# Properties predicted by machine learning for possibly hypothetical materials

According to ML-r2SCAN+rVV10 with HSE06 band edges, YPt3(110) on top of Bi2TeO5(100) (remark: this method failed a lab check) has an n-type Schottky barrier of 0.83 eV.
According to ML-r2SCAN+rVV10 with HSE06 band edges, ZrN(100) on top of Cu2CdSiS4(010) (remark: this method failed a lab check) has an n-type Schottky barrier of 0.46 eV.
According to ML-r2SCAN+rVV10 with HSE06 band edges, YGa2(10-11) on top of LiTa3O8(110) (remark: this method failed a lab check) has an n-type Schottky barrier of 0.36 eV.
At the ML-r2SCAN+rVV10 with HSE06 band edges level, Pt3Si(11-1) on top of ZnSnP2(110) (remark: this method failed a lab check) shows an n-type Schottky barrier of 0.86 eV.
At the ML-r2SCAN+rVV10 with HSE06 band edges level, LaH2(110) on top of SrHCl(001) (remark: this method failed a lab check) shows an n-type Schottky barrier of 0.23 eV.
According to ML-r2SCAN+rVV10 with HSE06 band edges, ZrB2(10-11) on top of SrN6(001) (remark: this method failed a lab check) has an n-type Schottky barrier of 1.81 eV.
According to ML-r2SCAN+rVV10 with HSE06 band edges, Fm-3m Au(100) on P213 RuGe(100) (remark: this method failed a lab check) has an n-type Schottky barrier of 0.35 eV.
According to ML-r2SCAN+rVV10 with HSE06 band edges, CuS2(110) on top of RbSmS2(0001) (remark: this method failed a lab check; 4f levels left out) has an n-type Schottky barrier of 3.02 eV.
At the ML-r2SCAN+rVV10 with HSE06 band edges level, Im-3m W(110) on I4/mmm Ca2CdN2(110) (remark: this method failed a lab check) shows an n-type Schottky barrier of -0.15 eV.
According to ML-r2SCAN+rVV10 with HSE06 band edges, I4/mcm Mo5Si3(100) on Imm2 SrSi6N8(100) (remark: this method failed a lab check) has an n-type Schottky barrier of 1.83 eV.
At the ML-r2SCAN+rVV10 with HSE06 band edges level, Au(100) on top of Bi2O2Te(101) (remark: this method failed a lab check) shows an n-type Schottky barrier of -0.29 eV.
At the ML-r2SCAN+rVV10 with HSE06 band edges level, NiSb2(101) on top of BeS(110) (remark: this method failed a lab check) shows an n-type Schottky barrier of 1.80 eV.
According to ML-r2SCAN+rVV10 with HSE06 band edges, Ti3O(0001) on top of CuBS2(103) (remark: this method failed a lab check) has an n-type Schottky barrier of 1.33 eV.
At the ML-r2SCAN+rVV10 with HSE06 band edges level, Ir(111) on top of AlGaN2(110) [wurtzite (10-10)] (remark: this method failed a lab check) shows an n-type Schottky barrier of 2.33 eV.
According to ML-r2SCAN+rVV10 with HSE06 band edges, Pd2Si(10-10) on top of ZnSnSb2(110) (remark: this method failed a lab check) has an n-type Schottky barrier of 0.27 eV.
At the ML-r2SCAN+rVV10 with HSE06 band edges level, Pm-3m MgPd(110) on Pmc21 AlGaN2(100) [wurtzite (11-20)] (remark: this method failed a lab check) shows an n-type Schottky barrier of 2.13 eV.
According to ML-r2SCAN+rVV10 with HSE06 band edges, ZrIr3(110) on top of Ta2O5(100) (remark: this method failed a lab check) has an n-type Schottky barrier of 0.94 eV.
According to ML-r2SCAN+rVV10 with HSE06 band edges, HfSi2(010) on top of CaNb2O6(010) (remark: this method failed a lab check) has an n-type Schottky barrier of 0.81 eV.
At the ML-r2SCAN+rVV10 with HSE06 band edges level, TaS2(0001) on top of Mg2Sn(111) (remark: this method failed a lab check) shows an n-type Schottky barrier of 0.24 eV.
According to ML-r2SCAN+rVV10 with HSE06 band edges, Al(100) on top of Ba2NF(0001) (remark: this method failed a lab check) has an n-type Schottky barrier of 1.20 eV.
At the ML-r2SCAN+rVV10 with HSE06 band edges level, Ti2GaC(0001) on top of KAlF4(102), coincidence cell 3 (remark: this method failed a lab check) shows an n-type Schottky barrier of 2.24 eV.
According to ML-r2SCAN+rVV10 with HSE06 band edges, P-62m TaN(10-11) on I4/mmm Ba2ZrO4(001) (remark: this method failed a lab check) has an n-type Schottky barrier of 0.64 eV.
At the ML-r2SCAN+rVV10 with HSE06 band edges level, hexagonal C(0001) on top of BaMg2As2(0001) (remark: this method failed a lab check) shows an n-type Schottky barrier of 1.51 eV.
According to ML-r2SCAN+rVV10 with HSE06 band edges, TiN(100) on top of Rb2S(111) (remark: this method failed a lab check) has an n-type Schottky barrier of 0.92 eV.